ML-TASK gives Sr3LaWN5 in P2/c an estimated band-gap energy of 2.49 eV.
ML-r²SCAN predicts that YTa3In3O4 in Pnma has an estimated band-gap energy of 0.00 eV.
ML-r²SCAN predicts that Li3Ce2AgS6 in C2/m has an estimated band-gap energy of 0.76 eV.
ML-r²SCAN gives Mn2S2Cl3 in P-1 an estimated band-gap energy of 0.25 eV.
ML-r²SCAN gives LaPdAu2Zn2 in Cmmm an estimated band-gap energy of 0.00 eV.
ML-r2SCAN+rVV10 predicts that CaAl2Te4 in P4/nbm has an estimated band-gap energy of 1.67 eV.
ML-r²SCAN gives NbAgIn2 in P4/mmm an estimated band-gap energy of 0.00 eV.
ML-r²SCAN predicts that ZrTaSb2 in Amm2 has an estimated band-gap energy of 0.00 eV.
ML-r²SCAN gives ZrNb12VRuRh in P4/mmm an estimated band-gap energy of 0.00 eV.
ML-r²SCAN gives Cr3Fe12Pt5Au10 in P2_1/c an estimated band-gap energy of 0.00 eV.
ML-r²SCAN predicts that RhP2 in I4/mmm has an estimated band-gap energy of 0.00 eV.
ML-r2SCAN+rVV10 gives Be5PoTe4 in R3m an estimated band-gap energy of 1.86 eV.